Estimates for ideal, clean interfaces

[ML-predicted r²SCAN+rVV10] Cmmm Ta5B6(010) grown on Pm-3m PdCu3(100): interface separation energy = 5.11 J m⁻²
[ML-predicted r²SCAN+rVV10] P4/mbm Hf3Si2(111) grown on Pmmn Ag3Sn(100): interface separation energy = 2.83 J m⁻²